Machine-learning estimates for known or invented materials

According to ML-r2SCAN, the (331) surface of LiRh2Ge (space group Fm-3m) has an E_vac − EF of 3.92 eV.
According to ML-r2SCAN+rVV10, amorphous Ta94As6 oxide (remark: a learned potential made the glass) has a Young's modulus of elasticity of 90 GPa.
According to ML-HSE06, monoclinic Ca3Sr2Cl10 (space group P2_1) has an estimated band gap Eg of 6.82 eV.
At the ML-r2SCAN with HSE06 band edges level, ScNi/3C-SiC(110) (remark: this method failed a lab check) shows an n-SBH of 0.51 eV.
According to ML-r2SCAN with HSE06 band edges, HfH2/AlGaN2(10-10) (remark: this method failed a lab check) has an n-SBH of 1.39 eV.
At the ML-r2SCAN level, a neutral vacant Pd site in hexagonal Th7Pd3 (space group P6_3mc) (in the palladium-rich limit) shows a formation energy E_f of 2.39 eV.
At the ML-r2SCAN+rVV10 level, tetragonal Ba4AgGa (space group P4/mmm) shows a formation energy of -0.22 eV/atom.
At the ML-r2SCAN level, PtTe on Cd2SeTe(110) shows an interfacial energy per unit area (γ_int) of 0.55 J/m2.